ML estimates for materials that may not exist (not calculations)

C13H12O4 [P21]
functional: ML-r2SCAN+rVV10
G: 6 GPa

B₅C₃N [P6₃mc, hexagonal], point defect Vac_B, at the chemical potential limit most favorable to the defect
functional: ML-r2SCAN with HSE06 band edges
remark: further charges may be stable
defect formation energy E^f for a mid-gap Fermi level: 3.3 eV

Sn₃W₂Co₃ [P6₃/mcm, hexagonal]
functional: ML-r2SCAN meta-GGA
G: 55 GPa

YGeTe₃ [R-3, rhombohedral], interchange of one Y atom and one Ge atom, charge: 0
functional: ML-r2SCAN+rVV10
antisite pair formation energy (nearby sites): 2.4 eV